{"formula": "trigonal YAl6Si4(10-10) surface", "sg": "P31m", "xc": "ML-RPBE", "ΔE_Cl (RPBE) [eV]": -1.69}
{"formula": "hexagonal Sr4Nb4AgHgAu7", "sg": "P-62m", "xc": "ML-r²SCAN+rVV10", "formation enthalpy [eV/atom]": -0.37}
{"formula": "In0.4375Al0.0625Ga0.5P/AlAs heterojunction on Zn0.4375Mg0.5625S(110)", "xc": "ML-HSE06+SOC", "remark": "this method failed a lab check", "electron barrier from the first layer into the second layer [eV]": -0.30}
{"formula": "NiGeO3", "sg": "Pmma", "xc": "ML-r²SCAN+U", "remark": "without LO-TO splitting", "highest Γ-point phonon frequency [cm^-1]": 844}
{"formula": "trigonal Sn3BrClO2", "sg": "P31m", "xc": "ML-r²SCAN+rVV10", "modulus of rigidity [GPa]": 13.4}
{"formula": "orthorhombic Gd5MgTa2Mo2O10", "sg": "Cmc21", "xc": "ML-r2SCAN", "formation enthalpy [eV/atom]": -2.80}
{"formula": "rhombohedral HgZn3Se3S", "sg": "R3m", "xc": "ML-r²SCAN+rVV10", "average electron effective mass [m_0]": 0.115}
{"formula": "tetragonal Ni5Zn4Al", "sg": "P4/mmm", "xc": "ML-r2SCAN", "bulk modulus B0 [GPa]": 171}
{"formula": "Sn5As6", "sg": "R3m", "case": "(21-31) surface", "xc": "ML-r²SCAN+rVV10", "surface energy σ [J m⁻²]": 0.55}
{"formula": "Y5Hf4Sb2C4", "sg": "P-6", "xc": "ML-LDA", "bulk modulus B0 [GPa]": 118}
{"formula": "InAs/Ga0.1875In0.8125As heterojunction on In0.75Al0.25As(001)", "xc": "ML-HSE06+SOC", "remark": "this method failed a lab check", "electron barrier from the first layer into the second layer [eV]": 0.03}
{"formula": "tetragonal Ru2TiSi", "sg": "P4/mmm", "xc": "ML-r²SCAN+rVV10", "estimated bandgap [eV]": 0.00}